Machine-learning estimates, not calculations

When migration of the Re_Hf–Va_Hf pair in monoclinic hafnium oxide in P21/c (q=-1) is calculated with ML-estimated r²SCAN, the migration barrier is 3.44 eV.
We ran ML-HSE06 on Be on Al's site next to Zn on Al's site in α-Al2O3 in R-3c and found that its pairing energy ((Be_Al-Zn_Al)[+1] from Be_Al[+1] + Zn_Al[0], positive means attraction) is 0.5 eV.
We ran surrogate HSE06 on interstitial nickel complexed with a carbon-for-silicon substitution in zinc blende SiGe (long-range-ordered alloy) and found that its pairing energy (n-type limit, E_F = E_c, positive means attraction) is 0.2 eV.
We ran ML-predicted HSE06 on a magnesium-for-gallium substitution complexed with an arsenic-for-zinc substitution in IGZO (InGaZnO4) in P2/m (long-range-ordered alloy) and found that its pairing energy (neutral pair from neutral constituents, positive means attraction) is 3.05 eV.
We ran estimated HSE06 on a tungsten-for-molybdenum substitution complexed with a silicon-for-molybdenum substitution in molybdenite (molybdenum disulfide) in P63/mmc and found that its pairing energy ((Si_Mo-W_Mo)[-1] from Si_Mo[-1] + W_Mo[0], positive means attraction) is -0.11 eV.
We ran ML-estimated HSE06 on a gallium-for-carbon substitution complexed with a gold-for-silicon substitution in 4H-silicon carbide (remark: shallow levels aren't counted) and found that its (+1/0) charge transition level below the CBM is 2.47 eV.
We ran estimated HSE06 on La on In's site next to interstitial Na in zinc-blende InP in F-43m and found that its pairing energy ((La_In-Na_i)[+1] from La_In[0] + Na_i[+1], positive means attraction) is 0.08 eV.
We ran surrogate HSE06 on Sb on W's site next to Ti on W's site in 2H-WSe2 in P63/mmc and found that its pairing energy ((Sb_W-Ti_W)[-3] from Sb_W[-1] + Ti_W[-2], positive means attraction) is -0.87 eV.
When Al on Ti's site next to interstitial Be in rutile TiO2 in P42/mnm is calculated with surrogate HSE06, the pairing energy (E_F = E_v + E_g/2, positive means attraction) is 0.29 eV.
We ran ML-estimated HSE06 on interstitial nitrogen complexed with an aluminum-for-indium substitution in CuAu-I ordered InGaAs2 (long-range-ordered alloy) and found that its pairing energy (neutral pair from neutral constituents, positive means attraction) is 0.46 eV.
When interstitial copper complexed with interstitial carbon in cubic boron arsenide in F-43m is calculated with estimated HSE06 (remark: shallow levels aren't counted), the (0/-1) charge transition level above the VBM is 1.62 eV.
We ran ML-estimated HSE06 on migration of the Cu_Zn–Va_Zn pair in zinc blende ZnS in F-43m (q=-2) and found that its migration barrier is 1.31 eV.